Surrogate-model predictions for real and hypothetical materials (not first-principles results):

With ML-r²SCAN with HSE06 band edges, we obtain for a TaMoN/CdTe (001) Schottky junction (remark: this method failed a lab check) an electron injection barrier of 0.38 eV. Calculations on a Sc2Sb/6H-SiC (0001) Schottky junction with ML-r²SCAN with HSE06 band edges (remark: this method failed a lab check) yield an electron injection barrier of 0.86 eV. With ML-r²SCAN with HSE06 band edges, we obtain for a GdB6/Si (111) Schottky junction (remark: this method failed a lab check; 4f levels left out) an electron injection barrier of 0.45 eV. With ML-r²SCAN with HSE06 band edges, we obtain for a TiPdGe/AlAs (110) Schottky junction (remark: this method failed a lab check) an electron injection barrier of 0.74 eV. With ML-r²SCAN with HSE06 band edges, we obtain for TiPt8 on AlN(10-10) (remark: this method failed a lab check) an electron injection barrier of 3.07 eV. With ML-r²SCAN with HSE06 band edges, we obtain for Mg2Cu on 3C-SiC(001) (remark: this method failed a lab check) an electron injection barrier of 0.44 eV. Calculations on an AgZn/O-terminated diamond (001) Schottky junction with ML-r²SCAN with HSE06 band edges (remark: this method failed a lab check) yield an electron injection barrier of 3.33 eV. Calculations on SnP3 on AlGaN2(0001) with ML-r²SCAN with HSE06 band edges (remark: this method failed a lab check) yield an electron injection barrier of 1.27 eV. Calculations on MgEr on H-terminated diamond(001) with ML-r²SCAN with HSE06 band edges (remark: this method failed a lab check; 4f levels left out) yield an electron injection barrier of 4.47 eV. With ML-r²SCAN with HSE06 band edges, we obtain for ScPt3 on AlGaN2(10-10) (remark: this method failed a lab check) an electron injection barrier of 2.04 eV. Calculations on a LaPt5/AlN (0001) Schottky junction with ML-r²SCAN with HSE06 band edges (remark: this method failed a lab check) yield an electron injection barrier of 3.03 eV. With ML-r²SCAN with HSE06 band edges, we obtain for a TiC/Si (111) Schottky junction (remark: this method failed a lab check) an electron injection barrier of 0.34 eV. Calculations on a ZrIr2/c-BN (110) Schottky junction with ML-r²SCAN with HSE06 band edges (remark: this method failed a lab check) yield an electron injection barrier of 2.91 eV. Calculations on ZrMo2 on c-BN(001) with ML-r²SCAN with HSE06 band edges (remark: this method failed a lab check) yield an electron injection barrier of 3.48 eV. Calculations on a HfN/c-BN (110) Schottky junction with ML-r²SCAN with HSE06 band edges (remark: this method failed a lab check) yield an electron injection barrier of 3.15 eV. Calculations on a RuO2/ZnSe (110) Schottky junction with ML-r²SCAN with HSE06 band edges (remark: this method failed a lab check) yield an electron injection barrier of 1.67 eV. With ML-r²SCAN with HSE06 band edges, we obtain for a HfNi2Ga/c-BN (001) Schottky junction (remark: this method failed a lab check) an electron injection barrier of 3.04 eV. Calculations on a TaNi2/Si (001) Schottky junction with ML-r²SCAN with HSE06 band edges (remark: this method failed a lab check) yield an electron injection barrier of 0.53 eV. Calculations on a VIr3/AlP (001) Schottky junction with ML-r²SCAN with HSE06 band edges (remark: this method failed a lab check) yield an electron injection barrier of 0.74 eV. With ML-r²SCAN with HSE06 band edges, we obtain for a VPt3/AlSb (001) Schottky junction (remark: this method failed a lab check) an electron injection barrier of 1.07 eV. With ML-r²SCAN with HSE06 band edges, we obtain for a VPt2/GaAs (001) Schottky junction (remark: this method failed a lab check) an electron injection barrier of 0.67 eV. Calculations on a Re/Si (110) Schottky junction, with H segregation with ML-r²SCAN with HSE06 band edges (remark: this method failed a lab check) yield an electron injection barrier of 0.47 eV. Calculations on a NiAs2/ZnS (110) Schottky junction with ML-r²SCAN with HSE06 band edges (remark: this method failed a lab check) yield an electron injection barrier of 1.72 eV. With ML-r²SCAN with HSE06 band edges, we obtain for a RhTe2/Si (001) Schottky junction (remark: this method failed a lab check) an electron injection barrier of 0.55 eV.